Estimates, from a fitted model

# ML-estimated volume per atom [Å³]
Rb0.1K0.9BiS2: 28
LiCl3O7: 15.1
Ca13Ti4N14: 15.8
Sm5Al2Sb6: 29
Ge3H10O4N2Br2: 12.8
Rb2CoH4Se2O10: 13.5
PdRuC2F8: 14.4
Yb3Ga5O12: 11.4